Surrogate-model predictions

## molybdenite (MoS2) in P63/mmc, Fe at a site normally held by Mo paired with the S vacancy at nearest-neighbour distance
ML-predicted HSE06 results
binding energy (positive if they attract) (between neutral defects): 0.09 eV

## wurtzite GaN in P63mc, nearest-neighbor pair of Si replacing a N atom and substitutional Mg on the Ga sublattice
surrogate HSE06 results
fixed-charge binding energy (q = +6): 3.87 eV

## bixbyite In2O3 in Ia-3, C on In's site next to interstitial K
estimated HSE06 results
remark: shallow levels aren't counted
(+3/+2) level measured from the valence band maximum: 0.15 eV

## 4H-SiC, La_C-Sn_C complex
surrogate HSE06 results
binding energy in the neutral charge state: 0.66 eV

## baddeleyite-type HfO2, Ag on Hf's site next to La on Hf's site
surrogate HSE06 results
binding energy when E_F lies at the conduction band's bottom: -0.28 eV

## fluorite CaF2, interstitial Re [+1]
ML-predicted r2SCAN results
kinetic barrier to long-range diffusion: 1.91 eV

## α-Al2O3, Nb on Al's site next to interstitial H
ML-estimated HSE06 results
remark: shallow levels aren't counted
transition level above valence band (+3/+2): 3.37 eV

## Sc2O3, mobile interstitial Cu carrying total charge +1, bixbyite
estimated r2SCAN results
kinetic barrier to long-range diffusion: 0.72 eV

## sinoite (Si2N2O), substitutional Sn on the Si site and an interstitial H atom side by side
ML-HSE06 results
remark: shallow levels aren't counted
CBM-referenced depth of ε(-1/-3): 0.54 eV

## In0.5Ga0.5As, with In and Ga in alternate (001) planes (the real alloy is mostly random), vacant Ga site with Fe on the In sublattice as its nearest neighbour
ML-estimated HSE06 results
stabilization energy of the pair in Fe_In(0) + v_Ga(-1) → Fe_In–v_Ga(-1): 0.19 eV

## HfZrO4 in Pc, Ga on Zr's site next to interstitial H, an ordered alloy
ML-estimated HSE06 results
Fermi-level-dependent binding energy at the conduction band's bottom: -0.28 eV

## monoclinic ZrO2 in P21/c, W atom occupying a Zr site next to interstitial Li
ML-HSE06 results
remark: shallow levels aren't counted
ε(0/-1) above the valence band maximum: 4.97 eV

## alpha-quartz SiO2 in P3221, first-neighbour pair formed by interstitial F and O at an interstitial site
ML-estimated HSE06 results
remark: shallow levels aren't counted
transition level above valence band (0/-1): 3.04 eV

## rhombohedral LaAlO3, nearest-neighbor pair of substitutional P on the La sublattice and Ga substituting for La
ML-HSE06 results
remark: shallow levels aren't counted
ε(+3/+2) above the valence band maximum: 0.15 eV

## monoclinic Ga2O3, Ga interstitial in the first coordination shell of an interstitial F atom
surrogate HSE06 results
energy released by the reaction F_i(-1) + Ga_i(+3) → F_i–Ga_i(+2): 1.74 eV

## rutile SnO2, H atom at an interstitial site beside a Fe atom at an interstitial site
ML-HSE06 results
binding energy (positive if they attract) (Fe_i(+2) + H_i(+1) → Fe_i–H_i(+3)): -0.53 eV

## crystalline InGaZnO4, with Ga and Zn ordered in rows, interstitial iron beside a La_Zn substitution
ML-estimated HSE06 results
remark: shallow levels aren't counted
+2/+1 level relative to the VBM: 2.39 eV

## B1 MgO, nearest-neighbor pair of a Zn_Mg substitution and La substituting for Mg
ML-predicted HSE06 results
binding energy (positive if they attract) (La_Mg(+1) + Zn_Mg(+1) → La_Mg–Zn_Mg(+2)): -0.21 eV

## SiGe, ordered as zinc blende (the real alloy is random), nearest-neighbour configuration of an interstitial Cu atom and interstitial Cu
ML-estimated HSE06 results
neutral binding energy: 1.06 eV

## germanium, Ge_i interstitial beside Sb replacing a Ge atom
ML-predicted HSE06 results
remark: shallow levels aren't counted
location of ε(+3/+1) above the valence band edge: 0.14 eV

## diamond cubic Si in Fd-3m, vacancy of Si next to interstitial vanadium (V, which isn't a vacancy)
ML-predicted hybrid DFT (HSE06) results
remark: shallow levels aren't counted
charge-state transition level (0/-) referenced to the VBM: 0.76 eV

## ZB InP, Cu on In's site next to Ge on In's site
ML-predicted HSE06 results
complex binding energy, Cu_In(-2) + Ge_In(+1) → Cu_In–Ge_In(-1): 0.57 eV

## WSe2, Cr in interstitial configuration carrying total charge +2, bulk 2H
ML-estimated HSE06 results
hopping barrier for long-range diffusion: 1.02 eV

## zircon, ZrSiO4, Y on Zr's site next to interstitial K
estimated HSE06 results
fixed-charge binding energy (q = 0): 0.47 eV

## h-BN in P63/mmc, Ta substituting for B paired with a C atom at an interstitial site
ML-estimated HSE06 results
remark: shallow levels aren't counted
transition level above valence band (+2/+1): 1.05 eV

## rutile GeO2, complex of sulfur in place of one oxygen atom and sulfur on the oxygen site
ML-HSE06 results
remark: shallow levels aren't counted
transition level above valence band (+4/+2): 0.5 eV

## wurtzite AlN, Mo_Al substitutional defect and an interstitial K atom on neighbouring sites
estimated HSE06 results
remark: shallow levels aren't counted
transition level above valence band (-1/-2): 5.52 eV

## A-type La2O3, W substituting for La beside a Mn_La substitution
ML-HSE06 results
remark: shallow levels aren't counted
depth of the -4/-5 level below the CBM: 0.17 eV

## β-Si3N4, Nb at a site normally held by Si with Mn at an interstitial site as its nearest neighbour
estimated HSE06 results
complex binding energy, Nb_Si(0) + Mn_i(0) → Nb_Si–Mn_i(0): 1.32 eV

## litharge-type SnO, N_O substitution paired with interstitial fluorine
ML-HSE06 results
association energy for N_O(-1) + F_i(-1) → N_O–F_i(-2): -0.08 eV

## zinc-blende CdTe, Mn interstitial in charge state +1
surrogate r2SCAN results
energy barrier for diffusion (excluding formation): 0.63 eV